Machine-learning estimates, not calculations

Task: estimate the ML-r2SCAN+rVV10 result for a cubic TiIr$_3$(100)/tetragonal PaAs$_2$(001) stack.
Answer: work of separation 4.57 J/m²

Task: estimate the ML-r2SCAN+rVV10 result for Pmmn Cu3Ge(100) on Pm-3m HoMg(100).
Answer: work of separation 2.55 J/m²

Q: What does ML-r2SCAN+rVV10 give for Pm-3m NbO(100) on P6/mmm LaZn5(10-10)?
A: The work of separation is 2.69 J/m².

Task: estimate the ML-r2SCAN+rVV10 result for a rhombohedral arsenic(0001)/cubic rhodium silicide (100) stack.
Answer: work of separation 1.14 J/m²

Q: What does ML-r2SCAN+rVV10 give for a D022 NbGa$_3$(101)/cubic ZrIr$_3$(111) stack?
A: The work of separation is 4.18 J/m².

Q: What does ML-r2SCAN+rVV10 give for Zr(0001) on TiB(210) (FeB structure) (remark: this method has passed no lab check, and failed one on pairs that react)?
A: The work of separation is 3.82 J/m².

Task: estimate the ML-r2SCAN+rVV10 result for a cubic LaMg(110)/L10 NbIr(101) stack.
Answer: work of separation 2.91 J/m²

Q: What does ML-r2SCAN+rVV10 give for a hexagonal PtSb(10-10)/hexagonal hafnium diboride (11-20) stack?
A: The work of separation is 2.35 J/m².

Task: estimate the ML-r2SCAN+rVV10 result for a hexagonal technetium(10-10)/cubic rhodium silicide (110) stack.
Answer: work of separation 3.93 J/m²

Task: estimate the ML-r2SCAN+rVV10 result for a cubic lanthanum tristannide (111)/ε-GaSe(0001) stack (remark: this method failed a lab check: work of separation).
Answer: work of separation 0.45 J/m²

Q: What does ML-r2SCAN+rVV10 give for a rock-salt terbium arsenide (100)/L12 ScRh$_3$(100) stack?
A: The work of separation is 3.04 J/m².

Task: estimate the ML-r2SCAN+rVV10 result for P4/mmm NbRu(111) on Fm-3m GdSb(100).
Answer: work of separation 2.98 J/m²

Task: estimate the ML-r2SCAN+rVV10 result for a tetragonal NbPd$_3$(112)/cubic TiRu(100) stack.
Answer: work of separation 4.07 J/m²

Task: estimate the ML-r2SCAN+rVV10 result for P63/mmc Ta3AlC2(0001) on P63/mmc LaSeF(10-12) (remark: this method failed a lab check: work of separation).
Answer: work of separation 1.89 J/m²

Task: estimate the ML-r2SCAN+rVV10 result for an orthorhombic SrSn(010)/rhombohedral calcium hexafluoroplatinate (11-20) stack (remark: this method failed a lab check: work of separation).
Answer: work of separation 3.11 J/m²

Q: What does ML-r2SCAN+rVV10 give for a tetragonal pentamolybdenum trisilicide (101)/cubic ZrIr$_3$(111) stack?
A: The work of separation is 4.98 J/m².

Q: What does ML-r2SCAN+rVV10 give for a tetragonal Ta$_4$N$_5$(001)/cubic LiZn(100) stack?
A: The work of separation is 1.64 J/m².

Task: estimate the ML-r2SCAN+rVV10 result for a bcc tungsten(100)/cubic MgPd(110) stack.
Answer: work of separation 3.36 J/m²

Task: estimate the ML-r2SCAN+rVV10 result for a hexagonal Ti$_2$GaC(0001)/fluorite-type mercuric fluoride (110) stack (remark: this method failed a lab check: work of separation).
Answer: work of separation 6.39 J/m²

Task: estimate the ML-r2SCAN+rVV10 result for a cubic thorium mononitride (100)/hexagonal BaAg$_5$(11-21) stack.
Answer: work of separation 1.53 J/m²

Task: estimate the ML-r2SCAN+rVV10 result for I222 Ag2BaSnSe4(001) covered by P63/mmc Ru(0001) (remark: this method failed a lab check: work of separation).
Answer: work of separation 2.14 J/m²

Q: What does ML-r2SCAN+rVV10 give for a fcc copper(111)/MAX-phase V$_2$GaC(0001) stack?
A: The work of separation is 4.31 J/m².

Task: estimate the ML-r2SCAN+rVV10 result for a fcc platinum(110)/monoclinic indium germanate (010) stack (remark: this method failed a lab check: work of separation).
Answer: work of separation 1.7 J/m²

Task: estimate the ML-r2SCAN+rVV10 result for an orthorhombic FeAl$_6$(001)/trigonal platinum diselenide (0001) stack.
Answer: work of separation 0.91 J/m²

Q: What does ML-r2SCAN+rVV10 give for a hexagonal SrPd$_5$(10-10)/trigonal CaCd$_2$P$_2$(10-11) stack (remark: this method failed a lab check: work of separation)?
A: The work of separation is 2.44 J/m².

Q: What does ML-r2SCAN+rVV10 give for R-3m Bi2Te3(0001) on P-3m1 Sm2O2S(0001)?
A: The work of separation is 0.34 J/m².

Task: estimate the ML-r2SCAN+rVV10 result for Cmcm ScGe(111) on I-42d AgGaS2(103) (remark: this method failed a lab check: work of separation).
Answer: work of separation 1.53 J/m²

Task: estimate the ML-r2SCAN+rVV10 result for Fm-3m Ir2P(111) on Pm-3m PrB6(111).
Answer: work of separation 2.6 J/m²

Task: estimate the ML-r2SCAN+rVV10 result for an A15 Nb$_3$Te(110)/hexagonal Pt$_2$Ge(10-10) stack.
Answer: work of separation 5.26 J/m²

Q: What does ML-r2SCAN+rVV10 give for a hexagonal titanium(10-10)/cubic niobium monoxide (100) stack?
A: The work of separation is 4.4 J/m².

Q: What does ML-r2SCAN+rVV10 give for a fluorite-type nickel disilicide (111)/orthorhombic CsS(010) stack (remark: this method failed a lab check: work of separation)?
A: The work of separation is 0.66 J/m².

Task: estimate the ML-r2SCAN+rVV10 result for a delafossite PtCoO$_2$(0001)/hexagonal SrPd$_5$(0001) stack.
Answer: work of separation 4.54 J/m²